According to ML-HSE06+SOC, In0.875Ga0.125As0.875Sb0.125/AlAs0.125Sb0.875 on In0.75Al0.25As(001) (remark: this method failed a lab check) has a valence-band offset (In0.875Ga0.125As0.875Sb0.125 minus AlAs0.125Sb0.875) of -0.03 eV.

At the ML-HSE06+SOC level, GaSb/Ge0.90625Sn0.09375 on In0.0625Ga0.9375As(001) (remark: this method failed a lab check) shows a valence-band offset (GaSb minus Ge0.90625Sn0.09375) of 0.32 eV.

According to ML-HSE06+SOC, the In0.125Al0.1875Ga0.6875As/AlAs0.1875Sb0.8125 heterojunction grown on GaAs(001) (remark: this method failed a lab check) has a valence-band offset (In0.125Al0.1875Ga0.6875As minus AlAs0.1875Sb0.8125) of -0.63 eV.

According to ML-HSE06+SOC, the In0.3125Ga0.6875As0.4375P0.5625/In0.0625Al0.9375As0.1875P0.8125 heterojunction grown on InP(001) (remark: this method failed a lab check) has a valence-band offset (In0.3125Ga0.6875As0.4375P0.5625 minus In0.0625Al0.9375As0.1875P0.8125) of 0.47 eV.

According to ML-HSE06+SOC, Si0.9375Sn0.0625/Si0.46875Ge0.53125 on Si0.25Ge0.75(001) (remark: this method failed a lab check) has a valence-band offset (Si0.9375Sn0.0625 minus Si0.46875Ge0.53125) of -0.19 eV.

At the ML-HSE06+SOC level, the In0.4375Al0.5625As0.25P0.75/AlAs0.6875P0.0625Sb0.25 heterojunction grown on ZnS0.3125Se0.6875(001) (remark: this method failed a lab check) shows a valence-band offset (In0.4375Al0.5625As0.25P0.75 minus AlAs0.6875P0.0625Sb0.25) of -0.60 eV.

According to ML-HSE06+SOC, the InP/In0.375Ga0.625As0.625P0.375 heterojunction grown on InP(001) (remark: this method failed a lab check) has a valence-band offset (InP minus In0.375Ga0.625As0.625P0.375) of -0.41 eV.

At the ML-HSE06+SOC level, the Al0.1875Ga0.8125As0.1875P0.8125/In0.1875Al0.0625Ga0.75As0.25P0.75 heterojunction grown on GaP(001) (remark: this method failed a lab check) shows a valence-band offset (Al0.1875Ga0.8125As0.1875P0.8125 minus In0.1875Al0.0625Ga0.75As0.25P0.75) of -0.22 eV.

At the ML-HSE06+SOC level, the InP0.625Sb0.375/GaAs heterojunction grown on InAs(001) (remark: this method failed a lab check) shows a valence-band offset (InP0.625Sb0.375 minus GaAs) of -0.10 eV.

At the ML-HSE06+SOC level, the Zn0.1875Cd0.8125Te/CdTe heterojunction grown on CdSe0.625Te0.375(001) (remark: this method failed a lab check) shows a valence-band offset (Zn0.1875Cd0.8125Te minus CdTe) of -0.03 eV.

At the ML-HSE06+SOC level, ZnO/In0.25Ga0.75N on Al0.375Ga0.625N(0001) (remark: this method failed a lab check) shows a valence-band offset (ZnO minus In0.25Ga0.75N) of -0.16 eV.

At the ML-HSE06+SOC level, In0.9375Ga0.0625As/AlP0.6875Sb0.3125 on InP(001) (remark: this method failed a lab check) shows a valence-band offset (In0.9375Ga0.0625As minus AlP0.6875Sb0.3125) of 0.24 eV.

At the ML-HSE06+SOC level, the AlAs0.4375P0.5625/Al0.625Ga0.375As0.125P0.875 heterojunction grown on GaP(110) (remark: this method failed a lab check) shows a valence-band offset (AlAs0.4375P0.5625 minus Al0.625Ga0.375As0.125P0.875) of 0.04 eV.

At the ML-HSE06+SOC level, In0.75Ga0.25As/Al0.1875Ga0.8125As0.75Sb0.25 on GaAs(001) (remark: this method failed a lab check) shows a valence-band offset (In0.75Ga0.25As minus Al0.1875Ga0.8125As0.75Sb0.25) of -0.03 eV.

According to ML-HSE06+SOC, the In0.125Al0.875As/In0.1875Al0.75Ga0.0625P heterojunction grown on InAs(001) (remark: this method failed a lab check) has a valence-band offset (In0.125Al0.875As minus In0.1875Al0.75Ga0.0625P) of 0.14 eV.

According to ML-HSE06+SOC, In0.75Ga0.25As0.5P0.5/In0.4375Al0.5625As0.75P0.25 on InP(001) (remark: this method failed a lab check) has a valence-band offset (In0.75Ga0.25As0.5P0.5 minus In0.4375Al0.5625As0.75P0.25) of 0.14 eV.